ML-HSE06 gives Cr5 O28 Re2 Sc4 in P1 a predicted band-gap energy of 3.52 eV. ML-HSE06 predicts that As1 Rb1 Se2 Tb2 in P-3m1 (remark: 4f levels left out) has a predicted band-gap energy of 1.12 eV. ML-HSE06 predicts that K2 Li2 Np1 Se4 in C2/m has a predicted band-gap energy of 2.19 eV. ML-HSE06 gives Cl6 Mn2 Rb1 Tl1 in C2/c a predicted band-gap energy of 5.10 eV. ML-HSE06 gives Ga4 In3 N8 Tl1 in P-4 a predicted band-gap energy of 1.18 eV. ML-HSE06 predicts that O12 Sc5 Tl3 in R3 has a predicted band-gap energy of 2.83 eV. ML-DD-r²SCANH with spin-orbit coupling predicts that In1 Rb1 S1 Se1 in I2_12_12_1 has a predicted band-gap energy of 3.69 eV. ML-DD-r²SCANH with spin-orbit coupling predicts that As2 O7 Ru1 in Pmc2_1 has a predicted band-gap energy of 3.03 eV. ML-HSE06 gives Ag1 Cu1 Hg1 Sn1 Te4 in I-4 a predicted band-gap energy of 0.21 eV. ML-HSE06 predicts that KGdOSe in P4/nmm has a predicted band-gap energy of 3.47 eV. ML-HSE06 gives PbBi2Te4 in C2/c a predicted band-gap energy of 0.99 eV. ML-G0W0 with spin-orbit coupling predicts that Rb2ZnPtO4 in P2/m has a predicted band-gap energy of 2.72 eV. ML-HSE06 gives Pd2 Si1 Sr1 in Cmcm a predicted band-gap energy of 0.00 eV. ML-HSE06 gives Sr5PbNb36O96 in Pm a predicted band-gap energy of 3.50 eV. ML-HSE06 predicts that La2 Se4 Sn1 in Pnma has a predicted band-gap energy of 2.09 eV. ML-HSE06 predicts that tin(IV) selenate in C2/c has a predicted band-gap energy of 4.42 eV.